Estimates from a network trained on simulations (not simulated directly)

With ML-r2SCAN, we obtain for a single C ↔ Ce site swap in monoclinic CeCoC in P21/c (charge: 0) an energy to exchange two nearby atoms of 7.21 eV.

Calculations on a single Ag ↔ F site swap in triclinic AgPdF6 in P-1 (charge: 0) with ML-r2SCAN yield an energy to exchange two nearby atoms of 2.39 eV.